Fe4Pt3Ge [I4/mmm, no. 139] by ML-r2SCAN meta-GGA → ωp 5.0 eV
HfTiAlCuHg4 [R-3m] by ML-r2SCAN meta-GGA → ωp 4.0 eV
Nd2Ir2O7 [Pnnm, no. 58] by ML-r2SCAN meta-GGA → ωp 1.2 eV
Tm4Si5P5Ru3Pt3 [P63/mmc] by ML-r2SCAN meta-GGA → ωp 2.4 eV
HfMoAl6 [P4/mmm] by ML-r2SCAN meta-GGA → ωp 2.6 eV
Fe3AlGeSi2 [Pmma] by ML-r2SCAN meta-GGA → ωp 3.0 eV
Ta4CoNi [I422, no. 97] by ML-r2SCAN meta-GGA → ωp 3.1 eV
MgPd6Nb2 [P4_222, no. 93] by ML-r2SCAN meta-GGA → ωp 3.5 eV
CrCu3Au4 [C2/m] by ML-r2SCAN meta-GGA → ωp 4.8 eV
Nb11Ga3SnC4 [Cmcm] by ML-r2SCAN meta-GGA → ωp 2.6 eV
YCoAl [Pnma, no. 62] by ML-r2SCAN meta-GGA → ωp 2.2 eV
MgAl11Ni6Pd [R3, no. 146] by ML-r2SCAN meta-GGA → ωp 4.4 eV
RhZrSn [P4/nmm, no. 129] by ML-r2SCAN meta-GGA → ωp 3.3 eV
Ba3Cu2Zn4 [P-6m2] by ML-r2SCAN meta-GGA → ωp 4.0 eV
CrFeSnC [P63mc] by ML-r2SCAN meta-GGA → ωp 2.5 eV
Ni2GaAs [Pmmn] by ML-r2SCAN meta-GGA → ωp 5.5 eV
Mg2RhAl [P6_3/mmc, no. 194] by ML-r2SCAN meta-GGA → ωp 5.7 eV
Tb4Zn3Al [Im-3m, no. 229] by ML-r2SCAN meta-GGA → ωp 3.4 eV
Mg14ZrAl [Amm2, no. 38] by ML-r2SCAN meta-GGA → ωp 3.9 eV
Ba6Zr6Ir3Pt7 [Fm-3m, no. 225] by ML-r²SCAN+rVV10, from the Fermi surface → direction-averaged plasma frequency 2.4 eV
Ti6TaIn3 [P21/m] by ML-r2SCAN meta-GGA → ωp 1.4 eV
Sr2LaGaO6 [Fm-3m] by ML-r2SCAN meta-GGA → ωp 2.7 eV
YTiP [I4/mmm, no. 139] by ML-r2SCAN meta-GGA → r2SCAN plasma frequency 2.6 eV
Ti2Rh3Zn [P-3m1, no. 164] by ML-r2SCAN meta-GGA → ωp 2.9 eV